Approximate values from a learned model for possibly hypothetical materials (not simulated directly).

* CsP₄N₇ in Pnma, No. 62: ML-r2SCAN elastic constant C33 299 GPa
* Ba₂Mn(OH)₆ in P2₁/c, No. 14: ML-r²SCAN+U elastic constant C33 84 GPa